According to ML-r²SCAN+U, rhombohedral CoSnO$_{3}$ in #148 has an isochoric specific heat at 298 K of 0.427 J/(g K). At the ML-r2SCAN level, tetragonal Ca$_{3}$Ba$_{5}$ in #123 shows a sunlight absorbed by an opaque piece of 36.4 %. At the ML-r²SCAN+rVV10 and r²SCAN level, hexagonal GeI$_{2}$ in #186 shows a strongest infrared line's intensity of 683 km/mol. At the ML-r²SCAN+U shifted to the HSE06 gap level, trigonal Ba$_{3}$SrTa$_{2}$O$_{9}$ in #164 shows an onset of direct absorption at 10 per μm of 5.61 eV.